Estimates, from a fitted model

Columns: ML-estimated formation enthalpy per atom [eV/atom]; ML-estimated bulk modulus K [GPa]; ML-estimated volume per atom [Å^3]; ML-estimated melting point [K]; ML-estimated thermal conductivity κ [W/(cm K)]
WPt4: -0.22, 290, 14.97, 1986, 0.206
ErNiI3Br2: -1.19, 15, 33.5, 893, 0.0078
Pb4Au: -0.02, 48, 27.3, 578, 0.208
CuPSe2: -0.16, 46, 21.0, 767, 0.0215
Cs2PbBr6: -1.37, 11, 36.3, 768, 0.00424
Mn0.94Te5Sn0.8245Si0.0255Bi1.99: -0.28, 34, 31.3, 883, 0.0076
Ni15Si4: -0.39, 210, 10.77, 1499, 0.231
BaNbF7: -3.64, 41, 14.52, 888, 0.0150
ZnAs0.2P0.8S5.5H4: -0.41, 18, 17.98, 617, 0.0147
CuLi2F4 (R-3): -2.65, 54, 10.43, 959, 0.0255
V3N2: -1.04, 270, 9.90, 2409, 0.234
indium(III) chloride: -1.40, 13, 26.5, 681, 0.0169
CIO: -0.39, 10, 23.8, 454, 0.0251
SiMo: -0.42, 220, 14.00, 2253, 0.248
Sr2SbO5: -2.62, 110, 14.38, 2105, 0.0197
InS0.09Se0.91I: -0.62, 18, 34.6, 924, 0.0084
RuCoCa3S6: -1.45, 66, 20.6, 1474, 0.0159
Br4CdGe2Sb2: -0.54, 23, 30.7, 615, 0.0063
Ce2ClNi9 (P6/mmm): -0.47, 140, 14.25, 1593, 0.161
TlCsO2: -1.13, 74, 18.92, 1235, 0.0171
nickel bromate: -0.25, 32, 13.97, 678, 0.0298
HfAl2.7Si0.3: -0.44, 110, 16.75, 1763, 0.261
Pb2IrTl8I15: -0.56, 15, 39.5, 630, 0.00233
Hf5Si3: -0.85, 150, 18.22, 2824, 0.180
Sr2GaH7: -0.38, 34, 12.19, 892, 0.0263
Pb4Gd5: -0.67, 53, 29.6, 1572, 0.0146
AgSe2: -0.08, 56, 22.7, 802, 0.059
ScCeSe3 (Pnma): -2.07, 71, 24.7, 1763, 0.0117
Co1.68Al0.32O3: -1.58, 230, 9.04, 1756, 0.095
AgGe: 0.09, 80, 18.53, 695, 0.295
GaNa2KO3 (Pmmn): -1.94, 55, 14.90, 1216, 0.0216
Zr24Tb5: -0.06, 77, 24.6, 1747, 0.139